ML estimates for known or invented materials (not calculations)

At the ML-DFT-r2SCAN level, tetragonal Mn2FeGa7N10 (P-4m2, no. 115) shows a formation energy from the elements of -0.54 eV/atom.
According to ML-DFT-r2SCAN, monoclinic PtAu2Sn2Ga2 (C2/m, no. 12) has a shear modulus of elasticity of 27.5 GPa.
According to ML-r2SCAN with hybrid band edges, the a-HfSe2/GaN interface (remark: a learned potential made the glass; this method failed a lab check) has a conduction band offset ΔEc (positive if lower in GaN) of 0.98 eV.
According to ML-G0W0 with spin-orbit coupling, Li2Eu6Ti3HgO17 (R3) has a predicted band-gap energy of 2.58 eV.
According to ML-DFT-r2SCAN, a (001)-oriented surface of monoclinic RbH2Cl3 (C2/c, no. 15) has a surface energy of 0.08 J m⁻².
According to ML-RPBE, the (10-1) surface of Ba3Be2CdCu10Ge4O20 (C2) has a RPBE-calculated adsorption energy E_ads for OOH of 3.33 eV.
According to ML-r2SCAN with HSE06 band edges, a Ge-on-Mg antisite defect (Ge_Mg) in tetragonal ordered MgGe0.5Si0.5P2 (I-4, no. 82) (optimal growth conditions for forming the defect) (remark: further charges may be stable) has a defect formation energy with EF halfway between the VBM and CBM of 1.01 eV.
According to ML-r2SCAN+rVV10 with HSE06 band edges, AgMg(110) on KBr(110) (rock salt structure) has a ΦBn of 1.82 eV.
According to ML-DFT-r2SCAN, tetragonal K3Mg2F7 (I4/mmm, no. 139) has an effective mass of holes of 9.4 mₑ.
At the ML-DFT-r2SCAN level, the (100) surface of Sc2Mo3O12 (Pbcn) (from the bulk band edges) shows an ionization potential of 8.66 eV.
According to ML-r2SCAN+rVV10, amorphous Si73Al21B6 oxide (remark: a learned potential made the glass) has a per-atom formation energy of -2.96 eV/atom.
According to ML-DFT-r2SCAN, orthorhombic SrO3 (Aea2, no. 41) (remark: without LO-TO splitting) has a highest-frequency Γ mode without LO–TO splitting of 929 cm^-1.
According to ML-r2SCAN+rVV10, ML ZrS2 supported on Cd (10-10) has an unrelaxed work of separation W_sep of 0.52 J m⁻².
At the ML-r2SCAN+rVV10 level, monoclinic C6H5FN2O (P21/c, no. 14) shows a CBM effective mass of 5.0 mₑ.
According to ML-r2SCAN+rVV10, α-cristobalite-structured SiO2 (101) covered by Sr (001) (remark: this method failed a lab check) has a W_sep of 0.45 J m⁻².
At the ML-DFT-r2SCAN level, Mg5Ti2 (P63/mmc) shows an intraband plasma frequency of 2.37 eV.
At the ML-DFT-r2SCAN level, cobalt dissolved at low concentration in α-aluminum shows a ΔH_sol (elemental solute reference) of -0.71 eV.
At the ML-DFT-r2SCAN level, tetragonal ordered CuGa1.5Al0.5 (P-4m2, no. 115) shows a bulk modulus of 98 GPa.
According to ML-r2SCAN with HSE06 band edges, substitutional Zr on the Y site (Zr_Y) in orthorhombic YAgSe2 (P212121, no. 19) (remark: further charges may be stable) has a (+/0) defect level above the top of the valence band of 1.38 eV.
At the ML-r2SCAN+rVV10 with HSE06 band edges level, substitutional Bi on the S site (Bi_S) in trigonal tungsten sulfoselenide (P-3m1, no. 164) (optimal growth conditions for forming the defect) (remark: further charges may be stable) shows a defect formation energy with EF halfway between the VBM and CBM of 1.03 eV.
According to ML-r2SCAN+rVV10 with HSE06 band edges, a film of tetragonal TaAs (101) on cubic Na2Se (111) (remark: this method failed a lab check) has a ΦBn of 0.63 eV.
According to ML-r2SCAN+rVV10 with HSE06 band edges, ML WSSe (Se side down) supported on Au (111) (remark: this method failed a lab check) has a ΦBn of 1.15 eV.
At the ML-r2SCAN+rVV10 level, a (001)-oriented surface of tetragonal AuAs3S2 (I4/mmm, no. 139) shows an electron work function of 4.76 eV.
According to ML-DFT-r2SCAN, a (10-10)-oriented surface of trigonal SrHg2F6 (P321, no. 150) has a surface energy of 0.45 J m⁻².
According to an ML model of the study of adsorption in HSE06 (starting from r2SCAN's structures), a (100)-oriented surface of cubic hafnium carbide (Fm-3m, no. 225) has a HSE06 ΔE_ads(N) of 0.13 eV.
According to ML-r2SCAN+rVV10, bilayer CrSe2 (remark: this method failed a lab check) has a work of separation W_sep of 0.441 J m⁻².
At the ML-DFT-r2SCAN level, a (10-1)-oriented surface of monoclinic KPbPSe4 (P21/m, no. 11) shows a surface energy of 0.13 J m⁻².
At the ML-r2SCAN+rVV10 level, monoclinic Rb2NaPaS4 (P2/m, no. 10) shows a CBM effective mass of 8.5 mₑ.
At the ML-r2SCAN+rVV10 level, amorphous Cu86Hf14 oxide (remark: a learned potential made the glass) shows a density of 6.56 g/cm^3.
At the ML-r2SCAN+rVV10 level, a neutral missing Ag atom (v_Ag) in cubic ZnGa3Ag16Sn15Ge5 (Fm-3m, no. 225) (Ag-rich regime) shows an E_form of 0.22 eV.
According to ML-DFT-r2SCAN, Pd2Cu2Au (C2/m) has a bulk resistivity at room temperature of 3.41 μΩ cm.
At the ML-r2SCAN with HSE06 band edges level, O vacancy in SbON (P21/c) (remark: further charges may be stable) shows a (+/0) defect level above the top of the valence band of 0.97 eV.